Estimated by a model fitted to DFT

We ran ML-estimated r²SCAN+rVV10 on Th2N2Te(103) on a zinc telluride (110) substrate and found that its work per unit area to separate the interface into two free surfaces is 0.67 J/m^2.
When MgPd(111) on a tantalum diboride (0001) substrate is calculated with ML-estimated r²SCAN+rVV10, the work per unit area to separate the interface into two free surfaces is 3.37 J/m^2.